Estimates, from a fitted model

For each compound: ML-estimated formation enthalpy [eV/atom]; ML-estimated linear thermal expansion coefficient [10⁻⁶/K]; ML-estimated heat conductivity [W/(m K)]; ML-estimated Debye temperature [kelvins]; ML-estimated highest phonon frequency ω_max [THz]
TlPd is -0.29, 18, 41.7, 190, 4.29
GdAsO is -2.5, 13, 3.49, 310, 13.6
NiB₂ is -0.15, 9, 49.6, 740, 25.8
Rh₂VGa is -0.54, 11, 8.6, 380, 7.00
Dy0.04Ti0.96O1.9346 (P42/nmc) is -3.3, 7.8, 4.65, 620, 24.0
PtC (platinum carbide) is 0.29, 9, 25.4, 320, 29.9
Zn3Sb is -0.04, 19, 27.5, 220, 5.70
Ce2Cd17 is -0.18, 22, 22.7, 200, 5.12